Approximate values from a learned model:

Compound, Space group, Case, Theory, Remark, Result
Si0.67K0.14La0.1Ba0.09O1.65 glass, -, -, ML-r²SCAN, a learned potential made the glass, static dielectric constant 7.44
PdSi(011) [Pnma]/Mg(10-10) [P63/mmc] interface, -, -, ML-r2SCAN+rVV10, this method failed a lab check, work of separation 1.99 J/m²
Hf0.74Al0.14Zr0.12O1.93 glass, -, -, ML-r2SCAN+rVV10, a learned potential made the glass, formation energy -3.67 eV/atom
Ag12As6Si82 glass, -, -, ML-r2SCAN+rVV10, a learned potential made the glass, formation energy 0.25 eV/atom
amorphous Si91Al9 oxynitride with 25% N, -, -, ML-r2SCAN+rVV10, a learned potential made the glass, Young's modulus 112 GPa
orthorhombic CuKS, "Pnma, orthorhombic", Ni on the Cu site (Ni_Cu), ML-HSE, further charges may be stable, transition level above valence band (+1/0) 0.51 eV
trigonal Bi4Co4Zr4ScCsS2, "P3m1, trigonal", -, ML-r²SCAN, -, predicted band gap 0.00 eV
monoclinic HfNaRbGeO5, "P21, monoclinic", -, ML-r2SCAN+rVV10, -, shear modulus 42.1 GPa
largely disordered BaFe on top of amorphous HfO2, -, -, ML-r²SCAN, a learned potential made the glass; this method failed a lab check, effective work function 3.30 eV
cubic ordered GaSb0.125P0.875, "F-43m, cubic", P vacancy (V_P), ML-r2SCAN with HSE06 band edges, further charges may be stable, transition level above valence band (+1/0) 0.78 eV
rhombohedral In2ZnLa, "R-3, rhombohedral", -, ML-r²SCAN, -, predicted band gap 0.00 eV
antimonene monolayer/W(100) interface, -, -, ML-r2SCAN+rVV10 with HSE06 band edges, this method failed a lab check, electron barrier 1.14 eV